Surrogate-model predictions

Compound & Symmetry & Case & Theory & Remark & (4−/5−) transition level above the valence band [eV] \\
\hline
o-HfO$_{2}$ & Pca2$_{1}$, orthorhombic & Nb–Si defect pair (Nb$_\text{Hf}$–Si$_\text{Hf}$) & estimated HSE06 & shallow levels aren't counted & 5.94 \\